Formula & Method & Remark & Elastic modulus [GPa] \\
\hline
amorphous Ta63N25C12 at 2.881 g/cm³ & ML-r²SCAN+rVV10 & a learned potential made the glass & 344 \\